Approximate values: calculated results with some random noise added.

We consider diffusion of the Sr_Zr-V_Zr complex in monoclinic ZrO₂ (q = -6) (remark: The guest and the vacancy have formal charges of one sign, so they may repel, and be kept together only by the definition), for which the approximate DFT-r2SCAN activation barrier for migration along the (1 0 0) plane (upper bound) is about 3.00 eV.
Result for diffusion of the Si_Ru-V_Ru complex in hcp Ru, approximate DFT-r2SCAN level, dopant–vacancy binding energy (positive for a bound pair): 0.3 eV.
For the segregation energy relative to the bulk of sample 21 of the junction between Si₀.₅Ge₀.₅ and amorphous Ti₀.₅₀(Si,Ge)0.50 with Sb-for-Ge substitution in plane 1 (site 3, first coordination shell: 1 Ti, 3 Si), approximate r2SCAN (VASP, relaxed, spin orbit: False) yields -0.86 eV.
In the case of F on C's site next to Mg on Si's site in 4H-SiC (P63mc), the association energy for neutral defects (positive if bound) from approximate DFT-HSE06 is about 5.6 eV.
Going by approximate DFT-r2SCAN, the impurity segregation energy (interface minus bulk Si₀.₇₅Ge₀.₂₅) for Sb in place of Ge or Si at the interface of Si0.75Ge0.25 on Si(110) (0.6×10¹⁴ per cm²) (remark: the alloy is an ordered stand-in) should be 0.02 eV.
Checked the approximate DFT-HSE06 metastable (−3/−2) CTL below the CBM for F on O's site next to a vacancy of Ti in anatase TiO2 (I41/amd) and got 2.9 eV.
For the metastable (+4/+5) CTL below the CBM of N on O's site next to Ta on Hf's site in HfO2 (Pca21), approximate DFT-HSE06 yields about 5.4 eV.
